Machine-learning estimates for known or invented materials:

* Bi2Ir (space group #205): ML-r²SCAN ω_p 3.7 eV
* AuAgAl4La12 (space group #136): ML-r²SCAN ω_p 1.7 eV
* Pd9TiSc2 (space group #123): ML-r²SCAN ω_p 3.7 eV
* Ce4Al4Cu5Ge3Rh4 (space group #15): ML-r²SCAN ω_p 1.9 eV
* Y2Al4GaPt2Au (space group Cmc21): ML-r²SCAN ω_p 4.4 eV
* Sr2Rh3V (space group #123): ML-r²SCAN ω_p 3.4 eV
* La2Ti4SiO (space group #164): ML-r²SCAN ω_p 2.5 eV
* TaVWMo3 (space group P21/m): ML-r²SCAN ω_p 6.3 eV
* Nb8Ga4PTi3 (space group #25): ML-r²SCAN ω_p 3.0 eV
* NaLi4Ag7As4 (space group C2): ML-r²SCAN ω_p 1.3 eV
* Sn2KSb2 (space group #166): ML-r²SCAN ω_p 2.6 eV
* Cd8Al (space group I4/mmm): ML-r²SCAN ω_p 8.5 eV
* Au7Pt8AgSr4 (space group #139): ML-r²SCAN ω_p 3.3 eV
* PdFe4V (space group #216): ML-r²SCAN ω_p 3.5 eV
* Al5Co3Pr2 (space group #72): ML-r²SCAN r2SCAN plasma frequency 1.8 eV
* LaMgAl (space group R3m): ML-r²SCAN ω_p 1.6 eV
* Cu2Pd7 (space group #12): ML-r²SCAN ω_p 4.7 eV
* Ag2Y6Ca3Te4 (space group #137): ML-r²SCAN ω_p 2.2 eV
* PtYb2 (space group #62): ML-r²SCAN ω_p 1.8 eV
* SnV3S6 (space group P63/mcm): ML-r²SCAN ω_p 1.5 eV
* Cu6Zn12Al3YBa2 (space group #11): ML-r²SCAN ω_p 3.8 eV
* Zn8Pd6In (space group #148): ML-r²SCAN ω_p 6.0 eV
* In2Ni3S2 (space group #123): ML-r²SCAN+rVV10 ω_p 3.2 eV
* Pd4NiLa2As3 (space group #115): ML-r²SCAN ω_p 2.9 eV
* Pd6IrNaO8 (space group #200): ML-r²SCAN ω_p 1.2 eV
* RhPd2S2 (space group #72): ML-r²SCAN ω_p 3.0 eV
* AgIn2Zn18Zr3 (space group #139): ML-r²SCAN ω_p 3.8 eV
* MgPd3Al2 (space group P4/mmm): ML-r²SCAN ω_p 7.2 eV
* NiGa24In17Al3Ti4 (space group #99): ML-r²SCAN ω_p 4.0 eV
* Sc3La4Te (space group #150): ML-r²SCAN+rVV10, from the Fermi surface mean plasma energy ħω_p 1.6 eV
* RhPd4Y (space group #199): ML-r²SCAN ω_p 3.4 eV
* Ru3NiCo3Al12 (space group #12): ML-r²SCAN ω_p 3.2 eV